Compound; Symmetry; Theory; Result
Ge4PdN2; Cmcm; ML-DFT-r2SCAN; reflectance (633 nm) 44.9 %
UICl; P2_1/m, no. 11; ML-r2SCAN+rVV10; rms Fermi velocity 2.13 ×10⁵ m/s
ScV6Ir6; Immm, no. 71; ML-DFT-r2SCAN; states at the Fermi level 0.664 per eV per atom
Si4Ir3Zn; C2/m, no. 12; ML-DFT-r2SCAN; absorption of a small sphere in water (400 to 700 nm) 10.0 μm²/μm³